In the case of BaZrS$_{1.5}$Se$_{1.5}$, the room-temperature ML-estimated band gap is 1.5 electron volts.

The room-temperature ML-estimated band gap in Cs2 Ge1 P2 Se6 is 2.5 eV.

Likewise, P3C10N2O12 (space group P21/c) possesses an ML-estimated bandgap of 2.49 eV.

Inset: CaAl0.96Ga0.04BO4; ML-estimated band gap = 6.57 eV.

Er1 O66 is characterized by a room-temperature ML-estimated energy gap of 3.23 electron-volts.

Cd$_{0.9}$Al$_{0.1}$O has an ML-estimated fundamental band gap that is 3.7 eV.

The ML-estimated band gap of Li$_{0.17}$Cu$_{1.83}$ZnSnS$_{4}$ (I-4) lies near 1.41 electron-volts.

Caption: Cr$_{0.41}$Re$_{0.59}$O$_{2}$ (P4$_{2}$/mnm) unit cell. ML-estimated band gap: 0.43 eV.

Hi all, just a reminder that the ML-estimated band-gap energy of Hf$_{0.95}$Ir$_{0.05}$TiO$_{4}$ is 3.02 electron volts.

At 300 K, Ge1 Hg1 Mg1 Se4 has an ML-estimated band gap of 1.76 electron volts.

Nominal ML-estimated band gap E_g of Ge$_{0.47}$Sn$_{0.53}$Bi$_{2}$Te$_{4}$: 0.26 electronvolts

The room-temperature ML-estimated band gap energy of Dy1 O3 Sm1 (Pnma) is 5.55 eV.